formula  symmetry  system  functional  remark  result
monoclinic CsKSn$_{2}$Bi$_{2}$  P2, monoclinic  -  ML-r2SCAN+rVV10  -  hole mass 0.41 m_e
polar orthorhombic zirconia(110) contacted by orthorhombic LaRh(010), coincidence cell 2  -  -  ML-r2SCAN+rVV10 with HSE06 band edges  this method failed a lab check  electron barrier 1.32 eV
film of scandium arsenide on germanium(111)  -  -  ML-r2SCAN with HSE06 band edges  this method failed a lab check  electron barrier 0.33 eV
tetragonal Ba$_{2}$Gd(CO$_{3}$)$_{2}$F$_{3}$  P$\bar{4}$, tetragonal  Gd$_\text{Ba}$ defect, in the growth environment that most promotes this defect  ML-r2SCAN with HSE06 band edges  further charges may be stable  formation energy with Fermi level in mid gap 0.69 eV